Surrogate-model predictions

According to ML-predicted HSE06 hybrid DFT, the Hf_Sn–Sb_Sn center in tetragonal tin monoxide has a binding energy (positive if they attract) (Fermi level at mid-gap) of 0.06 eV.

According to ML-HSE06 hybrid DFT, the Be_C–Te_C center in diamond (carbon) has a binding energy (positive if they attract) (Be_C(-2) + Te_C(+2) → Be_C–Te_C(0)) of 5.2 eV.

According to ML-HSE06 hybrid DFT, the Bi_Si–N_C center in 4H-silicon carbide has a binding energy (positive if they attract) (Bi_Si(+1) + N_C(+1) → Bi_Si–N_C(+2)) of -0.47 eV.

According to ML-predicted HSE06 hybrid DFT, the Mg_Hf–Mnᵢ center in polar orthorhombic hafnium oxide [Pca2₁, #29] has a binding energy (positive if they attract) (Mg_Hf(-2) + Mn_i(+3) → Mg_Hf–Mn_i(+1)) of 2.21 eV.